Estimates for ideal, clean interfaces

Q: What does ML-estimated r2SCAN+rVV10 give for CsCl-type NdZn(100) on an orthorhombic SrRuO3(010) substrate?
A: The separation work is 4.83 J m⁻².

Q: What does ML-estimated r2SCAN+rVV10 give for Immm V3B4(001) on P4/mmm BaNb4O6(100)?
A: The separation work is 6.05 J m⁻².

Task: estimate the ML-estimated r2SCAN+rVV10 result for hexagonal Zr5Si3(0001) on a cubic Co2MnGa(111) substrate.
Answer: separation work 4.33 J m⁻²

Task: estimate the ML-estimated r2SCAN+rVV10 result for Pmmn Ag3Sn(100) on P6222 NbSi2(10-10).
Answer: separation work 2.09 J m⁻²

Task: estimate the ML-estimated r2SCAN+rVV10 result for Zn(0001) on Zr-ended Zr2SnC(0001) (211 MAX structure) (remark: this method has passed no lab check, and failed one on pairs that react).
Answer: ideal work of separation (W_sep) 3.04 J m⁻²

Q: What does ML-estimated r2SCAN+rVV10 give for tetragonal MoSi2(101) on a cubic SrSe(100) substrate (remark: this method failed a lab check: work of separation)?
A: The separation work is 0.8 J m⁻².

Q: What does ML-estimated r2SCAN+rVV10 give for Fm-3m ZrO2(110) on Pna21 ZnGeN2(010)?
A: The separation work is 1.62 J m⁻².

Q: What does ML-estimated r2SCAN+rVV10 give for tetragonal HfO2(101) on a monoclinic LaVO4(010) substrate?
A: The separation work is 1.13 J m⁻².

Q: What does ML-estimated r2SCAN+rVV10 give for the TaN-terminated TaN(10−11) (tungsten carbide structure)/Pt(111) interface (remark: this method has passed no lab check, and failed one on pairs that react)?
A: The ideal work of separation (W_sep) is 3.7 J m⁻².

Task: estimate the ML-estimated r2SCAN+rVV10 result for fcc Pt(100) on a cubic LaMg(110) substrate.
Answer: separation work 4.76 J m⁻²

Q: What does ML-estimated r2SCAN+rVV10 give for cubic TbHg(100) on a rhombohedral ZnTiO3(0001) substrate (remark: this method failed a lab check: work of separation)?
A: The separation work is 2.71 J m⁻².

Q: What does ML-estimated r2SCAN+rVV10 give for I41/amd Mo2N(001) on P63/mmc ZrNi3(10-10)?
A: The separation work is 3.8 J m⁻².